{"formula": "LaCu6Ga6", "sg": "Immm, orthorhombic", "xc": "ML-r²SCAN", "mean interband ε2 from 800 to 2500 nm": 40.0}
{"formula": "V6Rh5Ir", "sg": "C2/m", "xc": "ML-r²SCAN", "mean interband ε2 from 800 to 2500 nm": 50.6}